a-Al$_{0.58}$Si$_{0.37}$Ti$_{0.05}$O$_{1.71}$ / ML-r²SCAN (remark: a learned potential made the glass) / form. energy: -3.04 eV per atom
amorphous Ge33As16S51 / ML-r²SCAN+D3 (remark: a learned potential made the glass) / form. energy: -0.17 eV per atom
a-SiScTaO$_{x}$N$_{y}$ (Si:Sc:Ta = 91:6:3, O:N = 71:29) / ML-r²SCAN (remark: a learned potential made the glass) / form. energy: -2.31 eV per atom
amorphous Ti63S37 oxynitride with 33% N / ML-r²SCAN (remark: a learned potential made the glass) / form. energy: -1.91 eV per atom
a-Ge$_{0.09}$Si$_{0.11}$Se$_{0.8}$ / ML-r²SCAN+D3 (remark: a learned potential made the glass) / form. energy: -0.15 eV per atom
a-GaYAlO$_{x}$N$_{y}$ (Ga:Y:Al = 64:31:5, O:N = 77:23) / ML-r²SCAN (remark: a learned potential made the glass) / form. energy: -2.31 eV per atom
a-SiSrO$_{x}$N$_{y}$ (Si:Sr = 80:20, O:N = 65:35) / ML-r²SCAN (remark: a learned potential made the glass) / form. energy: -2.29 eV per atom
a-Ge$_{0.25}$Si$_{0.13}$Se$_{0.57}$S$_{0.05}$ / ML-r²SCAN+D3 (remark: a learned potential made the glass) / form. energy: -0.27 eV per atom
a-Si$_{0.13}$Se$_{0.87}$ / ML-r²SCAN+D3 (remark: a learned potential made the glass) / form. energy: -0.09 eV per atom
a-Si$_{0.54}$Al$_{0.25}$Mg$_{0.21}$O$_{1.665}$ / ML-r²SCAN (remark: a learned potential made the glass) / form. energy: -2.97 eV per atom
a-Si$_{0.13}$Sb$_{0.41}$Te$_{0.17}$Se$_{0.29}$ / ML-r²SCAN+D3 (remark: a learned potential made the glass) / form. energy: -0.09 eV per atom
amorphous Te9S91 / ML-r²SCAN+D3 (remark: a learned potential made the glass) / form. energy: 0.05 eV per atom
amorphous Sb22As11Te62S5 / ML-r²SCAN+D3 (remark: a learned potential made the glass) / form. energy: 0.03 eV per atom
a-Si$_{0.63}$Sr$_{0.37}$O$_{1.63}$ / ML-r²SCAN (remark: a learned potential made the glass) / form. energy: -3.09 eV per atom
a-As$_{0.23}$Te$_{0.22}$S$_{0.55}$ / ML-r²SCAN+D3 (remark: a learned potential made the glass) / form. energy: 0.02 eV per atom
amorphous Si37Ge11S52 / ML-r²SCAN+D3 (remark: a learned potential made the glass) / form. energy: -0.38 eV per atom
a-Y$_{0.43}$Al$_{0.34}$Ta$_{0.14}$Si$_{0.09}$O$_{1.685}$ / ML-r²SCAN (remark: a learned potential made the glass) / form. energy: -3.38 eV per atom
a-Si$_{0.16}$Sb$_{0.15}$Te$_{0.65}$Se$_{0.04}$ / ML-r²SCAN+D3 (remark: a learned potential made the glass) / form. energy: 0.00 eV per atom
amorphous S61Y39 oxynitride with 30% N / ML-r²SCAN (remark: a learned potential made the glass) / form. energy: -2.29 eV per atom
amorphous Si55Mg33Al12 oxide / ML-r²SCAN (remark: a learned potential made the glass) / form. energy: -2.95 eV per atom
amorphous Se13As12Te75 / ML-r²SCAN+D3 (remark: a learned potential made the glass) / form. energy: 0.11 eV per atom
a-Si$_{0.2}$Sb$_{0.41}$Se$_{0.24}$S$_{0.15}$ / ML-r²SCAN+D3 (remark: a learned potential made the glass) / form. energy: -0.16 eV per atom
a-As$_{0.35}$Sb$_{0.06}$Se$_{0.59}$ / ML-r²SCAN+D3 (remark: a learned potential made the glass) / form. energy: -0.04 eV per atom
a-Si$_{0.47}$La$_{0.37}$Sc$_{0.16}$O$_{1.735}$ / ML-r²SCAN (remark: a learned potential made the glass) / form. energy: -3.38 eV per atom
a-La$_{0.55}$Al$_{0.33}$Si$_{0.12}$O$_{1.56}$ / ML-r²SCAN (remark: a learned potential made the glass) / form. energy: -3.44 eV per atom
a-AlSiO$_{x}$N$_{y}$ (Al:Si = 73:27, O:N = 86:14) / ML-r²SCAN (remark: a learned potential made the glass) / form. energy: -2.76 eV per atom
a-SiYO$_{x}$N$_{y}$ (Si:Y = 93:7, O:N = 88:12) / ML-r²SCAN (remark: a learned potential made the glass) / form. energy: -2.69 eV per atom
a-Ga$_{0.27}$As$_{0.17}$Se$_{0.41}$S$_{0.15}$ / ML-r²SCAN+D3 (remark: a learned potential made the glass) / form. energy: -0.41 eV per atom
amorphous Si44Al23La22Ti11 oxide / ML-r²SCAN (remark: a learned potential made the glass) / form. energy: -3.19 eV per atom
a-Mg$_{0.09}$Ga$_{0.06}$As$_{0.42}$S$_{0.43}$ / ML-r²SCAN+D3 (remark: a learned potential made the glass) / form. energy: -0.29 eV per atom
a-As$_{0.14}$Se$_{0.86}$ / ML-r²SCAN+D3 (remark: a learned potential made the glass) / form. energy: 0.06 eV per atom
a-Te$_{0.41}$La$_{0.3}$Sc$_{0.25}$Sr$_{0.04}$O$_{1.685}$ / ML-r²SCAN (remark: a learned potential made the glass) / form. energy: -2.56 eV per atom